# A fitted model's guesses

ML-r²SCAN gives PdPt3Ge4 in Pm a minimum unscreened plasma energy over polarizations of 4.04 eV.
ML-r²SCAN+rVV10 predicts that ScAuZn$_2$Te$_4$ in I-42m has a Debye-averaged speed of sound of 1.67 km s⁻¹.
ML-r²SCAN+rVV10 with HSE06 band edges gives ScN (100) on a Ba$_2$PdF$_6$ (111) substrate an electron barrier from Ba$_2$PdF$_6$ into ScN of -0.28 eV.
ML-r²SCAN gives Zn$_4$Ni$_4$Ca$_3$ in I-43m a predicted band gap with SOC of 0.00 eV.
ML-r²SCAN predicts that Ga$_6$Rh$_4$MnPd in P-3m1 has an E-modulus of 138 GPa.
ML-r²SCAN predicts that Zn$_4$Ti$_3$Te$_2$ in C2/m has a position of the lowest plasmon resonance of 16.6 eV.
ML-r²SCAN predicts that ZnPd$_8$ in I4/mmm has a R at λ = 550 nm of 68.4 %.
ML-r²SCAN predicts that Au$_4$W$_3$Zn$_2$Be$_6$Ta in P4/mmm has a color coordinate L* of 79.6.